- interface between a-Ta0.6Si0.4O2.3 and Ga2AsSb: ML-r2SCAN with hybrid band edges (remark: a learned potential made the glass; this method failed a lab check) conduction-edge offset (Ta0.6Si0.4O2.3 relative to Ga2AsSb) 1.87 eV
- interface between a-Ti0.8Hf0.2O2 and InAlAs2: ML-r2SCAN with hybrid band edges (remark: a learned potential made the glass; this method failed a lab check) conduction-edge offset (Ti0.8Hf0.2O2 relative to InAlAs2) 0.53 eV
- interface between a-Ge0.5Si0.5O1.22N0.52 and tungsten disulfide monolayer: ML-r2SCAN with hybrid band edges (remark: a learned potential made the glass; this method failed a lab check) conduction-edge offset (Ge0.5Si0.5O1.22N0.52 relative to WS2) 1.12 eV
- amorphous B0.9Mg0.1O1.45 on monolayer MoS2: ML-r2SCAN with hybrid band edges (remark: a learned potential made the glass; this method failed a lab check) conduction-edge offset (B0.9Mg0.1O1.45 relative to MoS2) 3.51 eV